Estimates, from a fitted model

Columns: ML-estimated fundamental gap [electron-volts]; ML-estimated hardness [GPa]; ML-estimated average atomic volume [Å³ per atom]; ML-estimated compression modulus [GPa]
Ba3La2(SeTe4)4 (Pbcn) | 0.60, 1.3, 33, 32
K4Zr2.97P0.03S15 | 2.40, 1.8, 25, 27
Se4N3 | 2.08, 0.9, 21, 14
Sc2Hg4Se3S4 | 1.58, 1.3, 24, 45
Li2.92Fe0.08N | 1.97, 4.2, 11.2, 50
PIrS | 1.75, 18, 15.0, 210
Pb0.25Sn0.75Te0.45Se0.35S0.2 | 0.35, 0.73, 29, 42
NiSiInN3 | 2.17, 12, 11.7, 170
Lu2Ga3Fe3Bi6O21 | 2.25, 6.6, 13.4, 110
La0.79Er0.21AsO4 | 5.50, 5.5, 13.4, 130
Ce2InP3 | 0.74, 4.8, 25, 75
Cs2Hg3Ge2Se8 | 2.07, 1.2, 31, 19
Ba2TiVO6 | 0.98, 11, 12.8, 150
Ta0.5Hf0.42P0.58O1.5 | 1.29, 12, 13.0, 180
Al2Ba6S10 | 3.42, 2.6, 27, 44
Rb2TeH6 (Fm-3m) | 3.61, 0.8, 20, 10